compound	space group	case	functional	remark	result
Zn$_2$SiSe$_4$	I$\bar{4}$	(121) slab	an ML model of the study of adsorption in HSE06 (starting from r2SCAN's structures)	-	energy of hydrogen adsorption with the Heyd–Scuseria–Ernzerhof (HSE06) functional 0.52 eV
Ba(110) deposited on SrO(001) (rock salt structure)	-	-	ML-r2SCAN+rVV10 with HSE06 band edges	-	n-type Schottky barrier height 0.82 eV
stack of two Ta$_3$SnTe$_6$ monolayers	-	-	ML-r2SCAN+rVV10	this method failed a lab check	work of separation W$_{sep}$ 0.373 J/m^2
Zn$_2$SiTe$_4$	Pnma	-	ML-r2SCAN+rVV10	-	estimated energy band gap 1.23 eV